| Formula | Space group | Case | Method | Remark | Result |
|---|---|---|---|---|---|
| Sc2IrSn5Mg2 | R-3m, No. 166 | - | ML-r2SCAN meta-GGA | - | spin polarisation of current 3 % |
| AgScS2 | P3m1 | at 300 K | ML-r2SCAN meta-GGA | - | tunnelling percent of conductivity 15.3 |
| RbAcS2 | P31c, No. 159 | - | ML-r2SCAN+rVV10 shifted to the HSE06 gap | - | onset of direct absorption at 1 per μm 3.92 eV |
| BaIn4O7 | Pmn21, No. 31 | - | ML-r2SCAN+SOC | - | valence spin splitting coefficient α 0.0835 eV Å |
| HgZnCd2F8 | Cmmm, No. 65 | - | ML-r2SCAN+U | - | hole mass (along c) 3.4 m_e |
| GaPSe3O | Pmm2, No. 25 | at 300 kelvin | ML-r2SCAN+rVV10 | - | heat capacity weighted anharmonic linewidth percent of frequency 1.92 |
| La3Ru3Cr | Cmcm, No. 63 | - | ML-r2SCAN meta-GGA | - | resistivity times mean free path along best axis 18.3 ×10⁻¹⁶ Ω m² |
| NaHgF3 | Pm-3m, No. 221 | - | ML-r2SCAN meta-GGA | - | vibrational free energy (600 K) -167 meV/atom |
| BaMgPF | P4/nmm, No. 129 | - | ML-r2SCAN meta-GGA | - | estimated least direct gap slope with log volume 0.63 eV |
| Ca7Hf18Bi3N5 | I4/mmm | - | ML-r2SCAN+rVV10 | - | states at the Fermi level 0.620 per eV per atom |
| HgYbPuO6 | P-31c, No. 163 | - | ML-r2SCAN+U | - | distance to the next conduction band of its spin 0.00 eV |
| HfTiAu4Ga2 | P4/mmm, No. 123 | - | ML-r2SCAN meta-GGA | - | plasmonic quality −ε1/ε2 at 633 nm 0.09 |
| Ni3Au2Al7 | R-3m | - | ML-r2SCAN meta-GGA | - | reflectance (650 nm) 53.9 % |
| Cs5Y10Br12Cl18 | P4mm, No. 99 | - | ML-r2SCAN+rVV10 | - | electron density of states mass 2.43 m_e |
| Ba3Pd4Zn7 | P-62m, No. 189 | - | ML-r2SCAN meta-GGA | - | resistivity times mean free path along worst axis 27.5 ×10⁻¹⁶ Ω m² |
| NiRhRu2 | I-4m2, No. 119 | - | ML-r2SCAN meta-GGA | - | reflectance (550 nm) 76.4 % |
| CsY2CuSe4 | Cmcm | - | ML-r2SCAN meta-GGA | - | distance to the next conduction band of its spin 0.05 eV |
| Ti3Mn3Al4Ir2Br2 | Fd-3m | - | ML-r2SCAN meta-GGA | probably metallic, and in good metals electrons carry most of the heat | minimum lattice thermal conductivity 0.89 W/(m K) |
| Sr6Mg7HN24Cl9 | I-4m2, No. 119 | - | ML-r2SCANh | - | volume 16.4 Å³/atom |
| Ba4Ti3AlBrO11 | Pmmn, No. 59 | - | ML-r2SCAN+rVV10 and r2SCAN | - | electron Frohlich coupling 3.8 |
| (NS2)(AsF6) | C2/m, No. 12 | - | ML-r2SCAN+SOC | - | valence spin splitting 0.00 meV |
| NdSrAsO | P4/nmm, No. 129 | - | ML-r2SCAN meta-GGA | - | vibrational free energy (50 K) 33.3 meV/atom |
| Ti4Ta2Zn5 | C2/m, No. 12 | - | ML-r2SCAN meta-GGA | - | states at Fermi level with spin-orbit coupling 0.597 per eV per atom |
| Fe7SiNi7Ge | C2/m, No. 12 | - | ML-r2SCAN meta-GGA | - | largest atomic moment 2.92 μB |
| Ba2ScGaO5 | Imma, No. 74 | at 300 kelvin | ML-r2SCAN meta-GGA | - | heat capacity weighted anharmonic linewidth percent of frequency 3.45 |
| SrRuRhZn5 | Imm2, No. 44 | - | ML-r2SCAN meta-GGA | - | interband ε2 (1 eV) 36.9 |
| Be3Ge2O7 | P21, No. 4 | - | ML-r2SCAN meta-GGA | - | r2SCAN gap without the coupling 4.79 eV |
| Ni3ZnGa3 | R-3m, No. 166 | - | ML-r2SCAN meta-GGA | - | least unscreened plasma energy over polarisations 6.01 eV |
| Y2CoAuC | P4/mmm, No. 123 | - | ML-r2SCAN meta-GGA | - | Young's modulus 154 GPa |
| Cu(001) deposited on SnO2(110) (rutile structure) | - | - | ML-r2SCAN+rVV10 | - | spacing 1.52 Å |
| Ba7Zn30Ga2Pd6 | P-1, No. 2 | - | ML-r2SCAN meta-GGA | - | resistivity times mean free path along best axis 20.8 ×10⁻¹⁶ Ω m² |
| Mg3Sb2(0001) (P-3m1)/SrPd5(10-10) (P6/mmm) interface | - | - | ML-r2SCAN+rVV10 | - | shortest distance across 2.45 Å |